Estimated by a model fitted to DFT

1. 4H-SiC, complex of a Cl atom occupying a C site and interstitial Cl: ML-estimated HSE06 binding energy, neutral complex from neutral partners 2.6 eV
2. baddeleyite-type HfO2, interstitial Co beside Mg substituting for Hf: ML-estimated HSE06 (remark: shallow levels aren't counted) ε(+2/+1) measured down from the conduction band edge 5.56 eV